{"compound": "bismuth nickel aluminum oxide (BiNi2AlO6)", "space_group": "Pna21, orthorhombic", "method": "ML-r2SCAN+U", "bulk modulus K [GPa]": 165}
{"compound": "intermetallic Zn2In9Cu14Ag", "space_group": "C2/m, monoclinic", "system": "(10-1)-oriented surface", "method": "ML-r2SCAN", "specific surface energy [J m-2]": 0.97}